crystal; method; remark; Schottky barrier Φ_n [eV]
monolayer TiS3 on IrO2(110); ML-r2SCAN+rVV10 with HSE06 band edges; this method failed a lab check; 0.15